Within ML-DFT-r2SCAN, Ca3Tl deposited on HfO2 (remark: a learned potential made the glass) is found to have a unrelaxed work of separation of 2.78 J/m².